Estimates for ideal, clean interfaces

[ML-predicted r2SCAN+rVV10] ScS(100)/TmIn3(110) interface: work of separation = 1 J/m²
[ML-predicted r2SCAN+rVV10] P63/mmc Hf2S(0001) on I41/amd ZrSiO4(100) (remark: this method failed a lab check: work of separation): work of separation = 2.12 J/m²
[ML-predicted r2SCAN+rVV10] I4/mmm Gd2BiO2(001) on I4/mmm Pa(110): work of separation = 3.09 J/m²
[ML-predicted r2SCAN+rVV10] TaAs(001)/KTaO3(100) interface (remark: this method failed a lab check: work of separation): work of separation = 0.44 J/m²
[ML-predicted r2SCAN+rVV10] Y2C3(100)/Mg(0001) interface: work of separation = 1.31 J/m²
[ML-predicted r2SCAN+rVV10] TiSi(001)/RbN3(100) interface (remark: this method failed a lab check: work of separation): work of separation = 1.14 J/m²
[ML-predicted r2SCAN+rVV10] V2AlC(0001)/TiPtGe(100) interface (remark: this method failed a lab check: work of separation): work of separation = 4.1 J/m²
[ML-predicted r2SCAN+rVV10] Sc3InN(111)/Y2C(0001) interface: work of separation = 2.79 J/m²
[ML-predicted r2SCAN+rVV10] Th(111)/TaTe2(20-1) interface: work of separation = 1.97 J/m²
[ML-predicted r2SCAN+rVV10] HfN(100)/Li(100) interface: work of separation = 1.47 J/m²
[ML-predicted r2SCAN+rVV10] Zr5Te4(110)/NaInS2(10-14) interface (remark: this method failed a lab check: work of separation): work of separation = 0.96 J/m²
[ML-predicted r2SCAN+rVV10] Zr2Ni(110)/HoS(100) interface: work of separation = 2.11 J/m²
[ML-predicted r2SCAN+rVV10] Cs(110)/Sr(10-11) interface: work of separation = 0.33 J/m²
[ML-predicted r2SCAN+rVV10] Fm-3m Pt(100) on P4/nmm SmSF(001) (remark: this method failed a lab check: work of separation): work of separation = 2.14 J/m²
[ML-predicted r2SCAN+rVV10] FeNi3(111)/VN(100) interface: work of separation = 2.71 J/m²
[ML-predicted r2SCAN+rVV10] BaAg2(011)/GaAs(110) interface (remark: this method failed a lab check: work of separation): work of separation = 1.06 J/m²
[ML-predicted r2SCAN+rVV10] P63/mmc Mg(0001) on Pm-3m ThRh3(111): work of separation = 2.65 J/m²
[ML-predicted r2SCAN+rVV10] HfSiO4(110)/SrGa4O7(100) interface: work of separation = 1.27 J/m²
[ML-predicted r2SCAN+rVV10] Fm-3m Rb2Te(110) on Pnma LaYO3(100): work of separation = 0.84 J/m²
[ML-predicted r2SCAN+rVV10] Ni2In3(01-11)/Mo(110) interface: work of separation = 3.24 J/m²
[ML-predicted r2SCAN+rVV10] Pa-3 CuS2(100) on Cmcm ScGe(010): work of separation = 2.06 J/m²
[ML-predicted r2SCAN+rVV10] hexagonal C(0001)/TiW(110) [bcc (110)] interface: work of separation = 1.45 J/m²
[ML-predicted r2SCAN+rVV10] ZrTe(10-10)/Ti2InN(0001) interface: work of separation = 2.53 J/m²
[ML-predicted r2SCAN+rVV10] La2BiO2(101)/NiB(111) interface: work of separation = 1.9 J/m²